an ML model of a dielectric-dependent hybrid + SOC gives the PbTiO3/CaHf0.25Sn0.75O3 interface, pseudomorphic on BaTiO3(001) (remark: this method failed a lab check) a conduction band lineup (CaHf0.25Sn0.75O3 measured from PbTiO3) of 1.38 eV. ML-r2SCAN+U gives SnFe2GeH2O8 [Pm, no. 6] a m_e* of 5.0 m_e. ML-DFT-r2SCAN predicts that AlBe deposited on ZrO2, interfacial oxygen 4.5 nm⁻² (remark: a learned potential made the glass) has a rigid work of separation of 3.60 J m⁻². ML-r2SCAN+U and HSE06 gives CaY3O13P3 [P21/m, no. 11] a high-frequency dielectric constant of 2.94. ML-DFT-r2SCAN gives largely disordered LuZr deposited on Al2O3 (remark: a learned potential made the glass; this method failed a lab check) an eWF of 3.36 eV. ML-DFT-r2SCAN predicts that Ba2NiZn3Ge4 [P-4m2] has a plasma energy of 4.31 eV. ML-DFT-r2SCAN gives a-Al0.34Hf0.31La0.22Zr0.13OxNy (N/(N+O) = 0.5) (remark: a learned potential made the glass) a static relative permittivity ε_r of 20.5. ML-r2SCAN, from the Fermi surface predicts that Mn2SbPd10Pt2 [C2/m, no. 12] has an average plasma frequency of 3.39 eV. ML-HSE06 + SOC gives the In0.25Al0.375Ga0.375N/In0.1875Ga0.8125N interface, pseudomorphic on AlN(10−10) (remark: this method failed a lab check) a valence band lineup (In0.25Al0.375Ga0.375N measured from In0.1875Ga0.8125N) of -0.24 eV. ML-r2SCAN+rVV10 predicts that the (10-14) surface of KTl6In7S14 [R-3] has an ionization potential of 4.91 eV. ML-r2SCAN+rVV10 with HSE06 band edges gives Ga2AsP(001) [zincblende (100)] with a Sr4P2O(001) overlayer a valence band lineup (Sr4P2O measured from Ga2AsP) of -0.39 eV. ML-DFT-r2SCAN gives Sn7V10 [P-31m, no. 162] an incompressibility of 97 GPa.